Estimated by a model fitted to DFT

Within surrogate r2SCAN+rVV10, Nb5Se4(100) (I4/m) covered by V3Ge(100) (Pm-3n) is found to have an ideal work of separation (W_sep) of 2.43 J/m^2.
Within surrogate r2SCAN+rVV10, SrMg(110) (Pm-3m) covered by HoTl(110) (Pm-3m) is found to have an ideal work of separation (W_sep) of 1.46 J/m^2.
Within surrogate r2SCAN+rVV10, TiAl(101) on PbWO4(001) (scheelite structure) (remark: this method failed a lab check: a work of adhesion's change between two substrates) is found to have a separation work of 1.77 J/m^2.
Within surrogate r2SCAN+rVV10, NiAl(110) on Na2O(111) (antifluorite structure) (remark: this method failed a lab check: a work of adhesion's change between two substrates) is found to have a separation work of 0.6 J/m^2.
MgAg(100) (Pm-3m) covered by TiAl3(001) (I4/mmm) was studied in surrogate r2SCAN+rVV10, where its ideal work of separation (W_sep) equals 2.31 J/m^2.
Within surrogate r2SCAN+rVV10, Pm-3m TiTc(100) on Pm-3m Sc3InN(100) is found to have an ideal work of separation (W_sep) of 4.95 J/m^2.
Within surrogate r2SCAN+rVV10, ZnTiO3(0001) (R-3) covered by ThIr5(11-21) (P6/mmm) (remark: this method failed a lab check: work of separation) is found to have an ideal work of separation (W_sep) of 2.2 J/m^2.
Within surrogate r2SCAN+rVV10, Mg2Si(111) (Fm-3m) covered by LaZn5(0001) (P6/mmm) (remark: this method failed a lab check: work of separation) is found to have an ideal work of separation (W_sep) of 1.3 J/m^2.